Rough figures, taken from calculations and perturbed at random

At the approximate r2SCAN meta-GGA level, In migration by the vacancy mechanism in C (Fd-3m) (diamond-cubic, on C's site, paired with a vacancy of C, charge +1) (remark: At the highest saddle the closed shell isn't the lowest electronic state) shows an energy barrier for three-dimensional migration of 10.86 eV.
According to approximate HSE06 hybrid DFT, Mn migration by the interstitial mechanism in Si2N2O (Cmc21) (orthorhombic, charge 0, unpaired electrons: 3) (remark: In HSE06 the form with 5 unpaired electrons is 0.12 eV lower, and its own barrier is 0.47 eV) has a ΔEm ([0 0 1] direction) of 0.49 eV.